According to ML-DFT-r2SCAN, Rb<sub>2</sub>SnCuO<sub>4</sub> [No. 82] has a valence-band hole effective mass of 5.0 m₀.
At the ML-r²SCAN+rVV10 level, Zn<sub>0.54</sub>Al<sub>0.26</sub>Ge<sub>0.2</sub>O<sub>1.33</sub> glass (remark: a learned potential made the glass) shows a ΔE<sub>f</sub> of -2.08 eV atom⁻¹.